Neural-network predictions for known or invented materials

[ML-DFT (r2SCAN)] K16Mo7O29 in Pm, (100) surface, from the bulk band edges: ionization potential = 4.78 eV
[ML-hybrid DFT (HSE06)] K4LiAlO4 in Pbca, (001) surface, from the bulk band edges: ionization potential = 3.34 eV
[ML-hybrid DFT (HSE06)] hexagonal Ba4OI6(10-10) in P63mc, from the bulk band edges: ionization potential = 6.48 eV
[ML-DFT (r2SCAN)] tetragonal WCaO4(101) in I41/amd, from the bulk band edges: ionization potential = 6.65 eV
[ML-hybrid DFT (HSE06)] tetragonal BiOCl(100) in P4/nmm, from the bulk band edges: ionization potential = 7.05 eV
[ML-r2SCAN+rVV10] orthorhombic Ba3P4(100) in Fdd2, from the bulk band edges: ionization potential = 3.27 eV
[ML-DFT (r2SCAN)] ZnSiAs2 in I-42d, (001) surface, from the bulk band edges: ionization potential = 5.43 eV
[ML-DFT (r2SCAN)] orthorhombic Sr6PrGaB6O18(111) in Pca21, from the bulk band edges (remark: 4f levels left out): ionization potential = 5.82 eV
[ML-DFT (r2SCAN)] tetragonal NaRbSi4O9(101) in P-421m, from the bulk band edges: ionization potential = 6.64 eV
[ML-DFT (r2SCAN)] Mg2CdF6 in P42/mnm, (111) surface, from the bulk band edges: ionization potential = 9.09 eV
[ML-r2SCAN+rVV10] tetragonal InHg2RbS4(110) in I-42m, from the bulk band edges: ionization potential = 5.24 eV
[ML-hybrid DFT (HSE06)] orthorhombic GaPdFrO4(211) in Imma, from the bulk band edges: ionization potential = 5.97 eV
[ML-hybrid DFT (HSE06)] monoclinic Sn5Zn2Hg3Cu10O20(110) in C2, from the bulk band edges: ionization potential = 5.89 eV
[ML-DFT (r2SCAN)] hexagonal Si2Te3(10-10) in P6122, from the bulk band edges: ionization potential = 5.50 eV
[ML-DFT (r2SCAN)] monoclinic Mg5La5K2Cs3Te15(100) in C2, from the bulk band edges: ionization potential = 4.25 eV
[ML-hybrid DFT (HSE06)] monoclinic Fe2LiKCl8(131) in C2/m, from the bulk band edges: ionization potential = 8.58 eV
[ML-r2SCAN+U] orthorhombic Fe3Ba4O10(111) in Cmce, from the bulk band edges: ionization potential = 4.09 eV
[ML-hybrid DFT (HSE06)] monoclinic CaSi4Ge3O15(10-2) in P21, from the bulk band edges: ionization potential = 9.04 eV
[ML-DFT (r2SCAN)] triclinic V3BiBa2O11(001) in P-1, from the bulk band edges: ionization potential = 6.19 eV
[ML-hybrid DFT (HSE06)] CaMg30CrO32 in P4/mmm, (312) surface, from the bulk band edges: ionization potential = 3.44 eV
[ML-hybrid DFT (HSE06)] Ca2Mg2As3 in C2/m, (010) surface, from the bulk band edges: ionization potential = 4.10 eV
[ML-DFT (r2SCAN)] LaAsO4 in I41/a, (112) surface, from the bulk band edges: ionization potential = 7.55 eV
[ML-hybrid DFT (HSE06)] orthorhombic Ge19S22(140) in Amm2, from the bulk band edges: ionization potential = 5.48 eV
[ML-hybrid DFT (HSE06)] trigonal MoPuPaO6(20-21) in P-31c, from the bulk band edges: ionization potential = 4.87 eV